Estimates from a network trained on simulations for materials that may not exist (not simulated directly):

ZnGa2SiP4 in I-42m, tetragonal | ML-r²SCAN | electronic permittivity 9.3
AlN in P63mc, O on N's site | an ML model of the study of a defect (r²SCAN, against HSE06's band edges) (remark: further charges may be stable) | defect's formation energy in mid-gap, under the growth that favours it -0.32 eV
AlSc2N3 in P-3m1, trigonal, zirconium substitutional on scandium (Zr_Sc) | ML-r²SCAN with HSE06 band edges (remark: further charges may be stable) | transition level above valence band (+1/0) 1.76 eV
GeBiIr in P-1 | ML-GGA-PBEsol | shear modulus 38.7 GPa
Tl3WF6 in C2/m | ML-r²SCAN+U (remark: without LO-TO splitting) | top optical phonon 484 cm-1
Ba0.5Sr0.5TiO3/Na0.5Ag0.5SbO3 interface, strained to YAl0.5Sc0.5O3 (001) | an ML model of a dielectric-dependent hybrid+SOC (remark: this method failed a lab check) | electron barrier from the first layer into the second -1.32 eV
TiTa3O6 in R-3 | ML-r²SCAN | mean lattice thermal conductivity with one isotope of each element at 300 K by the Boltzmann equation in r2SCAN 11.2 W/(m K)
Re3Ni in Pmmn, orthorhombic | ML-r²SCAN+rVV10 | bulk modulus 357 GPa
CsCd(NO3)Br2 in P6_3/mmc, hexagonal | ML-r²SCAN+rVV10 | mean electron mass 2.06 m_e
In4Hf3O12 in Ama2, temperature: 300 | ML-r²SCAN | mean lattice thermal conductivity with one isotope of each element at 300 K by the Boltzmann equation in r2SCAN 1.92 W/(m K)
4H-SiC–amorphous Si0.9V0.1O2.05 interface | ML-r²SCAN with hybrid band edges (remark: a learned potential made the glass; this method failed a lab check) | electron barrier 2.02 eV
SrZn4Al in Cmmm, orthorhombic | ML-r²SCAN | shear modulus 39.1 GPa